Surrogate-model predictions

a film of Ir(111) on SnS(100) was studied in ML-r²SCAN+rVV10 (remark: this method failed a lab check: work of separation), where its work per unit area to separate the interface into two free surfaces equals 1.7 J m⁻². a film of YNi2(110) on TlF(100) was studied in ML-r²SCAN+rVV10 (remark: this method failed a lab check: work of separation), where its work per unit area to separate the interface into two free surfaces equals 1.2 J m⁻². Within ML-r²SCAN+rVV10, a film of Co2Si(100) on Sr3GeO(010) (remark: this method failed a lab check: work of separation) is found to have a work per unit area to separate the interface into two free surfaces of 1.7 J m⁻². Within ML-r²SCAN+rVV10, a film of Be(10-10) on PaAs(100) is found to have a work per unit area to separate the interface into two free surfaces of 2 J m⁻². a film of YGe(111) on Pt2B(0001) was studied in ML-r²SCAN+rVV10, where its work per unit area to separate the interface into two free surfaces equals 3.1 J m⁻². a film of δ-NbN(100) on TaO2(100) was studied in ML-r²SCAN+rVV10, where its work per unit area to separate the interface into two free surfaces equals 1.3 J m⁻². Within ML-r²SCAN+rVV10, a film of ZrRu(100) on Ta(100) is found to have a work per unit area to separate the interface into two free surfaces of 6.7 J m⁻². a film of LiCoO2(0001) on cubic HfO2(110) was studied in ML-r²SCAN+rVV10, where its work per unit area to separate the interface into two free surfaces equals 1.8 J m⁻². Within ML-r²SCAN+rVV10, a film of PtSi(100) on LaZn(100) is found to have a work per unit area to separate the interface into two free surfaces of 3.4 J m⁻². Within ML-r²SCAN+rVV10, Cmcm InI(010) on F-43m AlAs(110) is found to have a work per unit area to separate the interface into two free surfaces of 0.4 J m⁻². a film of CuAu(001) on MgBe2N2(10-11) was studied in ML-r²SCAN+rVV10 (remark: this method failed a lab check: work of separation), where its work per unit area to separate the interface into two free surfaces equals 1.7 J m⁻². a film of ScGe2(010) on HfMo2(110) was studied in ML-r²SCAN+rVV10, where its work per unit area to separate the interface into two free surfaces equals 4.3 J m⁻². Within ML-r²SCAN+rVV10, the interface between Cd(0001) and AlF3(11−20) (rhombohedral trifluoride type) (remark: this method failed a lab check: a work of adhesion's change between two substrates) is found to have a reversible work per unit area to separate the interface into two free surfaces of 0.2 J m⁻². Pm-3m Ni3Si(110) on P3221 SiO2(10-10) was studied in ML-r²SCAN+rVV10 (remark: this method failed a lab check: work of separation), where its work per unit area to separate the interface into two free surfaces equals 2.6 J m⁻². a film of TiTc(100) on ZrGeO4(001) was studied in ML-r²SCAN+rVV10 (remark: this method failed a lab check: work of separation), where its work per unit area to separate the interface into two free surfaces equals 1.9 J m⁻². Within ML-r²SCAN+rVV10, a film of NdScO3(001) on Ba3As2O8(01-12) is found to have a work per unit area to separate the interface into two free surfaces of 1.4 J m⁻². Within ML-r²SCAN+rVV10, P63/mmc Ti(10-11) on Im-3m Na(110) is found to have a work per unit area to separate the interface into two free surfaces of 1.2 J m⁻². a film of Co2Si(101) on BaMg2Sb2(0001) was studied in ML-r²SCAN+rVV10 (remark: this method failed a lab check: work of separation), where its work per unit area to separate the interface into two free surfaces equals 2 J m⁻². Within ML-r²SCAN+rVV10, a film of Ta2AlC(0001) on ErSb(100) is found to have a work per unit area to separate the interface into two free surfaces of 2.6 J m⁻². Within ML-r²SCAN+rVV10, a film of LuPd(100) on Li2Te(110) (remark: this method failed a lab check: work of separation) is found to have a work per unit area to separate the interface into two free surfaces of 1 J m⁻². a film of YH2(111) on cubic C(111) was studied in ML-r²SCAN+rVV10 (remark: this method failed a lab check: work of separation), where its work per unit area to separate the interface into two free surfaces equals 4.2 J m⁻². Pm-3m Ca3SnO(100) on P-31m CdAs2O6(10-10) was studied in ML-r²SCAN+rVV10, where its work per unit area to separate the interface into two free surfaces equals 2 J m⁻². the interface between Sn(100) and HfSi(111) (FeB type) was studied in ML-r²SCAN+rVV10 (remark: this method has passed no lab check, and failed one on pairs that react), where its reversible work per unit area to separate the interface into two free surfaces equals 1.6 J m⁻². a film of YRh2(111) on MgB2(10-11) was studied in ML-r²SCAN+rVV10, where its work per unit area to separate the interface into two free surfaces equals 3.2 J m⁻². Within ML-r²SCAN+rVV10, a film of Zr3Al3C5(0001) on Nb3S4(11-20) is found to have a work per unit area to separate the interface into two free surfaces of 1.6 J m⁻². a film of La4Ti3O12(0001) on SrGa4O7(100) was studied in ML-r²SCAN+rVV10, where its work per unit area to separate the interface into two free surfaces equals 2.2 J m⁻². Within ML-r²SCAN+rVV10, Pmmn Cu3Sn(100) on Fddd TiSi2(010) is found to have a work per unit area to separate the interface into two free surfaces of 2.7 J m⁻². a film of CoSi(100) on LiF(100) was studied in ML-r²SCAN+rVV10 (remark: this method failed a lab check: work of separation), where its work per unit area to separate the interface into two free surfaces equals 0.4 J m⁻². a film of ZrSi2(021) on Li(110) was studied in ML-r²SCAN+rVV10, where its work per unit area to separate the interface into two free surfaces equals 1.9 J m⁻². Within ML-r²SCAN+rVV10, R-3m Bi3Se4(0001) on Imm2 Cu2GeTe3(101) is found to have a work per unit area to separate the interface into two free surfaces of 0.5 J m⁻². Within ML-r²SCAN+rVV10, a film of TaN(10-10) [P-6m2] on Mo(111) is found to have a work per unit area to separate the interface into two free surfaces of 2.9 J m⁻². the interface between Fe(110) and YF3(001) (β-YF3 type) was studied in ML-r²SCAN+rVV10 (remark: this method failed a lab check: a work of adhesion's change between two substrates), where its reversible work per unit area to separate the interface into two free surfaces equals 0.9 J m⁻².